Surrogate-model predictions

{"formula": "ThTe(110) grown on hexagonal BN(0001)", "xc": "ML-r2SCAN+rVV10", "remark": "this method failed a lab check: work of separation", "work of separation [J/m²]": 0.42}
{"formula": "LaRh(001) grown on RuAl(111)", "xc": "ML-r2SCAN+rVV10", "work of separation [J/m²]": 3.69}
{"formula": "Be(0001) grown on Ag3PS4(010)", "xc": "ML-r2SCAN+rVV10", "remark": "this method failed a lab check: work of separation", "work of separation [J/m²]": 0.88}
{"formula": "FePt(100) grown on TiAlN2(001) [rock salt (100)]", "xc": "ML-r2SCAN+rVV10", "work of separation [J/m²]": 2.98}
{"formula": "CuAu(110) grown on SrGa2Te4(010)", "xc": "ML-r2SCAN+rVV10", "remark": "this method failed a lab check: work of separation", "work of separation [J/m²]": 0.79}
{"formula": "Si(100) grown on LiI(100)", "xc": "ML-r2SCAN+rVV10", "work of separation [J/m²]": 0.5}
{"formula": "TbHg(100) grown on Pt(111)", "xc": "ML-r2SCAN+rVV10", "work of separation [J/m²]": 4.76}
{"formula": "TaTe2(20-1) grown on Ta3AlC2(0001)", "xc": "ML-r2SCAN+rVV10", "work of separation [J/m²]": 1.74}
{"formula": "CoPt(101) grown on RbCaF3(110)", "xc": "ML-r2SCAN+rVV10", "remark": "this method failed a lab check: work of separation", "work of separation [J/m²]": 0.68}
{"formula": "Nb3B4(001) grown on SrAg5(10-10)", "xc": "ML-r2SCAN+rVV10", "work of separation [J/m²]": 2.64}
{"formula": "Bi2Se3(0001) grown on CaCrO4(101)", "xc": "ML-r2SCAN+rVV10", "work of separation [J/m²]": 0.29}
{"formula": "Mg2GeO4(110) grown on BiInO3(100)", "xc": "ML-r2SCAN+rVV10", "work of separation [J/m²]": 2.85}
{"formula": "LaZn5(10-10) grown on VRh3(100)", "xc": "ML-r2SCAN+rVV10", "work of separation [J/m²]": 3.95}
{"formula": "Ca2SnO4(101) grown on Pb3O4(100)", "xc": "ML-r2SCAN+rVV10", "work of separation [J/m²]": 0.99}
{"formula": "V2C(110) grown on Ca2Si(001)", "xc": "ML-r2SCAN+rVV10", "remark": "this method failed a lab check: work of separation", "work of separation [J/m²]": 2.42}
{"formula": "P4/mbm V3B2(100) on Fddd RuAl2(111)", "xc": "ML-r2SCAN+rVV10", "remark": "this method failed a lab check: work of separation", "work of separation [J/m²]": 4.06}
{"formula": "ZrN(100) grown on ZnSb2O6(100)", "xc": "ML-r2SCAN+rVV10", "remark": "this method failed a lab check: work of separation", "work of separation [J/m²]": 3.06}
{"formula": "AcH2(111) grown on V2O5(001)", "xc": "ML-r2SCAN+rVV10", "remark": "this method failed a lab check: work of separation", "work of separation [J/m²]": 3.96}
{"formula": "VRh3(100) grown on MgPd(110)", "xc": "ML-r2SCAN+rVV10", "work of separation [J/m²]": 3.44}
{"formula": "HfC(100) grown on Nb3S4(10-10)", "xc": "ML-r2SCAN+rVV10", "work of separation [J/m²]": 1.81}
{"formula": "ZrW2(111) grown on SrMg2Bi2(0001)", "xc": "ML-r2SCAN+rVV10", "remark": "this method failed a lab check: work of separation", "work of separation [J/m²]": 2.68}
{"formula": "TbAs(100) grown on Zr5Ge3(10-10)", "xc": "ML-r2SCAN+rVV10", "work of separation [J/m²]": 2.3}
{"formula": "LaCd(110) grown on tetragonal BaTiO3(100)", "xc": "ML-r2SCAN+rVV10", "remark": "this method failed a lab check: work of separation", "work of separation [J/m²]": 2.5}
{"formula": "HfSi(210) grown on CaMg2As2(0001)", "xc": "ML-r2SCAN+rVV10", "remark": "this method failed a lab check: work of separation", "work of separation [J/m²]": 1.1}